amorphous As42S23Se35 by ML-r2SCAN+rVV10 (remark: a learned potential made the glass) => energy of formation -0.03 eV/atom
amorphous In77Si15Mg8 oxide by ML-r2SCAN+rVV10 (remark: a learned potential made the glass) => energy of formation -2.06 eV/atom
a-TeO$_{2}$-Al$_{2}$O$_{3}$-SiO$_{2}$ (24.2 mol% Al$_{2}$O$_{3}$ and 13.7 mol% SiO$_{2}$, balance TeO$_{2}$) by ML-r2SCAN+rVV10 (remark: a learned potential made the glass) => energy of formation -2.03 eV/atom
a-Ga$_{0.67}$Al$_{0.33}$O$_{0.21}$N$_{0.86}$ by ML-r2SCAN+rVV10 (remark: a learned potential made the glass) => energy of formation -1.24 eV/atom
amorphous Si55Se45 by ML-r2SCAN+rVV10 (remark: a learned potential made the glass) => energy of formation -0.19 eV/atom
a-Se$_{62}$S$_{35}$As$_{3}$ by ML-r2SCAN+rVV10 (remark: a learned potential made the glass) => energy of formation 0.10 eV/atom
a-HfO$_{2}$-SiO$_{2}$-Al$_{2}$O$_{3}$ (34.5 mol% SiO$_{2}$ and 14.9 mol% Al$_{2}$O$_{3}$, balance HfO$_{2}$) by ML-r2SCAN+rVV10 (remark: a learned potential made the glass) => energy of formation -3.35 eV/atom
amorphous W$_{57}$Ir$_{32}$Pt$_{11}$ alloy by ML-r²SCAN (remark: a learned potential made the glass) => energy of formation 0.09 eV/atom